FePaO4 [R-3m] by ML-r²SCAN shifted to the HSE06 gap → onset of direct absorption at 10 per μm 3.75 eV
Sr3Nb2O8 [R-3m] by ML-r²SCAN shifted to the HSE06 gap → onset of direct absorption at 10 per μm 6.49 eV